Estimated by a model fitted to DFT

Crystal, Symmetry, Case, Method, Remark, Location of ε(-5/-6) above the valence band edge [eV]
o-HfO2, Pca21, rhenium atom occupying a hafnium site beside cadmium at a hafnium site, ML-estimated HSE06, shallow levels aren't counted, 5.78